{"compound": "Rh₂Sb₂ScZr", "space_group": "I4mm, no. 107", "method": "ML-r²SCAN", "ε2 at 0.5 eV excluding the intraband (Drude) term": 23.5}
{"compound": "F₆Sn₂Zn", "space_group": "C222₁, no. 20", "method": "ML-r2SCAN with spin–orbit coupling", "energy separation of the spin-split conduction bands [meV]": 4.7}
{"compound": "Fm3̄m Ir (100)/P6̄2m CaAgAs (101̄0) interface", "method": "ML-r2SCAN+rVV10 with HSE06 band edges", "remark": "this method failed a lab check", "barrier height ΦBp [eV]": 0.04}
{"compound": "MnRhTiV", "space_group": "F4̄3m, no. 216", "method": "ML-r²SCAN", "transport spin polarization Pt [%]": 28}
{"compound": "Ru₅Y₆Zn", "space_group": "Immm, no. 71", "method": "ML-r²SCAN", "largest principal value of ωp [eV]": 4.68}
{"compound": "Gd₁₀Mn₂O₂₅Ti₃", "space_group": "P6₃, no. 173", "method": "ML-r²SCAN", "bulk modulus −V(∂P/∂V) [GPa]": 148}
{"compound": "LaMg6Bi3Se13", "space_group": "Cmc21", "method": "ML-r2SCAN+rVV10", "ν": 0.313}
{"compound": "PdPt₄V", "space_group": "Cmmm, no. 65", "method": "ML-r²SCAN", "worst-axis ρ0λ [×10⁻¹⁶ Ω m²]": 14.8}
{"compound": "F₇Pd₂V", "space_group": "P4₂/mnm, no. 136", "method": "ML-r2SCAN+U", "mean-field ordering temperature [K]": 155}
{"compound": "FeLuSe₈ThW", "space_group": "C2/m, no. 12", "method": "ML-r2SCAN+rVV10", "ρ [g/cm³]": 6.71}
{"compound": "B₃H₄Na₃O₈", "space_group": "Cc, no. 9", "method": "ML-r²SCAN", "bandgap pressure coefficient αP [meV/GPa]": 117}
{"compound": "AgBiSSe₂Sr", "space_group": "Cmcm, no. 63", "method": "ML-r²SCAN", "electronic dipole polarizability [Å³ per formula unit]": 27.4}